Neural-network predictions for known or invented materials (not calculations).

Task: estimate the ML-DFT-r2SCAN result for the molybdenum–tungsten anti-site defect pair in orthorhombic V3W3Mo2 in Immm (charge: 0).
Answer: energy cost of swapping two nearby atoms -0.14 eV

Q: What does ML-DFT-r2SCAN give for the arsenic–barium anti-site defect pair in orthorhombic Ba3In6Ag3As5 in Pmm2 (charge: 0)?
A: The energy cost of swapping two nearby atoms is 2.59 eV.

Q: What does ML-DFT-r2SCAN give for the vanadium–antimony anti-site defect pair in tetragonal V4Pd5Sb5 in I-4 (charge: 0)?
A: The energy cost of swapping two nearby atoms is 2.03 eV.

Q: What does ML-DFT-r2SCAN give for Si and Rh on each other's sites in Y4Rh3Si in Pmm2 (charge: 0)?
A: The energy cost of swapping two nearby atoms is 0.85 eV.

Q: What does ML-DFT-r2SCAN give for the tin–barium anti-site defect pair in tetragonal Ba2Ag3InSn4 in P-4m2 (charge: 0)?
A: The energy cost of swapping two nearby atoms is 2.01 eV.

Q: What does ML-DFT-r2SCAN give for the copper–ruthenium anti-site defect pair in cubic ZrCu5AgRu3 in Pm-3m (charge: 0)?
A: The energy cost of swapping two nearby atoms is -0.29 eV.

Q: What does ML-DFT-r2SCAN give for the hafnium–titanium anti-site defect pair in orthorhombic HfTi3S in Pnma (charge: 0)?
A: The energy cost of swapping two nearby atoms is 0.77 eV.

Task: estimate the ML-r²SCAN+rVV10 result for the gallium–aluminum anti-site defect pair in monoclinic AlGa2P3 in Cc (charge: 0).
Answer: energy cost of swapping two nearby atoms 0.00 eV

Task: estimate the ML-r²SCAN+rVV10 result for Ga and Ge on each other's sites in Ga4GeS4 in Pa-3 (charge: 0).
Answer: energy cost of swapping two nearby atoms 1.09 eV

Task: estimate the ML-DFT-r2SCAN result for the scandium–iron anti-site defect pair in cubic Y5Sc2Ga2Fe2Sb4 in F-43m (charge: 0).
Answer: energy cost of swapping two nearby atoms 1.26 eV

Task: estimate the ML-r²SCAN+rVV10 result for As and Tc on each other's sites in Sr5Tc5As2 in C2/m (charge: 0).
Answer: energy cost of swapping two nearby atoms 1.89 eV

Task: estimate the ML-DFT-r2SCAN result for the zinc–niobium anti-site defect pair in tetragonal Nb3Zn2 in P4/mbm (charge: 0).
Answer: energy cost of swapping two nearby atoms 1.74 eV